Machine-learning estimates, not calculations

ML-predicted HSE06 hybrid DFT gives a Zr_{Ga}-Mo_{Ga} pair in wurtzite GaN a pair binding energy for (Mo_{Ga}–Zr_{Ga})⁺¹ formed from Mo_{Ga}⁰ + Zr_{Ga}⁺¹ (> 0 is attractive) of 0.27 eV.
ML-estimated HSE06 hybrid DFT gives Hf on Ga's site next to Si on Ga's site in zinc-blende GaSb (F-43m) a pair binding energy for Fermi level at the valence band maximum (> 0 is attractive) of -0.19 eV.
ML-HSE06 hybrid DFT predicts that a Ni_{i}-Cl_{i} pair in diamond cubic Si (Fd-3m, cubic) has a pair binding energy for Fermi level at the valence band maximum (> 0 is attractive) of 0.27 eV.
ML-HSE06 hybrid DFT gives a N_{i}-Zr_{O} pair in ordered Hf0.5Zr0.5O2 (Pc, monoclinic) (long-range-ordered alloy) a pair binding energy for (Zr_{O}–N_{i})⁺³ formed from Zr_{O}⁺⁴ + N_{i}⁻¹ (> 0 is attractive) of 2.44 eV.
ML-HSE06 hybrid DFT gives a Ti_{Hf}-Ni_{Hf} pair in monoclinic HfO2 a pair binding energy for (Ni_{Hf}–Ti_{Hf})⁰ formed from Ni_{Hf}⁰ + Ti_{Hf}⁰ (> 0 is attractive) of 0.2 eV.
estimated HSE06 hybrid DFT gives a Li_{i}-Cl_{O} pair in beta-Ga2O3 (C2/m, monoclinic) a pair binding energy for Fermi level at the conduction band minimum (> 0 is attractive) of -0.35 eV.
estimated HSE06 hybrid DFT predicts that a Li_{i}-F_{i} pair in theta-Al2O3 (C2/m, monoclinic) has a pair binding energy for (F_{i}–Li_{i})⁺¹ formed from F_{i}⁰ + Li_{i}⁺¹ (> 0 is attractive) of 0.32 eV.
ML-HSE06 hybrid DFT gives a Cu_{i}-C_{B} pair in BN (F-43m, cubic) a pair binding energy for Fermi level at the valence band maximum (> 0 is attractive) of -1.4 eV.